At the ML-DFT (r2SCAN) level, the CaGeN2(110) surface (space group I-42d) shows an E_vac − E_VBM of 4.46 eV. At the ML-r2SCAN+rVV10 level, the MgAsSe3(010) surface (space group C2/m) shows an E_vac − E_VBM of 5.83 eV. At the ML-DFT (r2SCAN) level, the NaPr2OsO6(010) surface (space group P21/c) (remark: 4f levels left out) shows an E_vac − E_VBM of 4.51 eV. According to ML-r2SCAN+U, the (110) surface of NaNiVO4 (space group P4122) has an E_vac − E_VBM of 5.79 eV. At the ML-DFT (r2SCAN) level, the (11-26) surface of CsZnF3 (space group P63/mmc) shows an E_vac − E_VBM of 6.53 eV. At the ML-DFT (r2SCAN) level, the Li7AlNb2Se10(001) surface (space group P-1) shows an E_vac − E_VBM of 5.59 eV. At the ML-r2SCAN+rVV10 level, the (010) surface of Cd6Te5S (space group Cm) shows an E_vac − E_VBM of 5.66 eV. At the ML-r2SCAN+rVV10 level, the (110) surface of BeO (space group F-43m) shows an E_vac − E_VBM of 7.51 eV.